TaCr2 on AlN(0001); ML-r²SCAN; interfacial energy: 2.89 J m-2
amorphous Ge₀.₄₈Sb₀.₀₉Te₀.₁₂Se₀.₃₁; ML-r2SCAN+rVV10 (remark: a learned potential made the glass); ρ: 5.13 g/cc
MoNb12In3 (space group Pmmm), (101) surface; ML-r²SCAN; work function: 4.08 eV
AlGaN₂(10-10)/ReB₂ interface; ML-r2SCAN with HSE06 band edges (remark: this method failed a lab check); n-type SBH: 1.47 eV
zeta-Fe2N-type W₂C, migration of the W vacancy, path: the easiest; ML-r2SCAN on a learned potential's paths; barrier height for migration: 2.78 eV
Al₄BiSb₃ (space group No. 160); ML-r²SCAN; electron effective mass m*: 0.164 m_e
Hf₂Pd₅In (space group No. 139); ML-r²SCAN; bare plasma frequency ω_pl: 3.42 eV
PrTa₂Si₂C(001) (space group No. 123); ML-r²SCAN; oxygen adsorption energy calculated with the r²SCAN functional: -1.90 eV